We used a machine-learned model to estimate what the named method would give for every value below; these are not calculations or measurements. Some random noise has been added.

As for the complex formed when an interstitial N atom joins the vacancy-centred GeV cluster in Si-I, the incremental binding energy (separate cluster and interstitial minus the combined complex, all neutral) with ML-estimated HSE06 hybrid DFT comes out at 4.65 eV.
We report the ML-estimated HSE06 hybrid DFT association energy (neutral defects, positive means attraction) for Ti_Ge-Ag_i in α-germanium as 2.1 eV.
The E_bind for neutral pair from neutral constituents (isolated defects minus complex) obtained with ML-estimated HSE06 hybrid DFT for a complex of Si-site Sn and Ge-site Sc in zincblende SiGe (an ordered alloy) is 0.7 eV.
System: the vacancy-dopant cluster Se3V in Ge after capturing the Zn interstitial (remark: all defects neutral); functional: ML-estimated HSE06 hybrid DFT; interstitial-to-cluster binding energy: 2.6 eV.
ML-estimated HSE06 hybrid DFT | Bi on Ge's site next to Ta on Ge's site in diamond-cubic Ge (Fd-3m) | binding energy (positive if they attract) (between neutral defects) | 0.6 eV
In the case of a vacancy with three B and one Ge on neighbouring lattice sites in diamond cubic Si (Fd-3m), the vacancy-dopant cluster binding energy (amount by which the neutral cluster lies below all its isolated neutral parts) from ML-estimated HSE06 hybrid DFT is 2.26 eV.
Checked the ML-estimated HSE06 hybrid DFT total binding energy (energy released on assembling the neutral cluster from isolated neutral defects) for a single GaSb2V defect in diamond cubic Si (Fd-3m) and got about 4.8 eV.
